Q: What does ML-r2SCAN meta-GGA give for the (010) surface of NaNdMgMoO6 (Pc)?
A: The E_surf is 1.12 J/m2.

Task: estimate the ML-r2SCAN meta-GGA result for a (20-21)-oriented surface of tungsten rhodium germanide W2Rh3Ge (P63/mmc, No. 194).
Answer: E_surf 2.38 J/m2

Task: estimate the ML-r2SCAN+rVV10 result for the (001) surface of Rb2BiSbO4 (C2).
Answer: E_surf 0.29 J/m2

Task: estimate the ML-r2SCAN meta-GGA result for a (211)-oriented surface of Li-Zr-Mn-Fe compound LiZr7MnFe3 (Fm-3m, No. 225).
Answer: E_surf 1.75 J/m2

Task: estimate the ML-r2SCAN+rVV10 result for a (01-2)-oriented surface of indium tungsten oxide InWO3 (P-1, No. 2).
Answer: E_surf 0.58 J/m2

Task: estimate the ML-r2SCAN+rVV10 result for a (001)-oriented surface of gallium chromium telluride Ga3CrTe6 (P2/c, No. 13).
Answer: E_surf 0.15 J/m2

Task: estimate the ML-r2SCAN+U result for the (111) surface of BeCa2Cl4 (Pnma).
Answer: E_surf 0.30 J/m2

Q: What does ML-r2SCAN+rVV10 give for an YAsS3(10-14) slab (R3m, No. 160)?
A: The E_surf is 0.43 J/m2.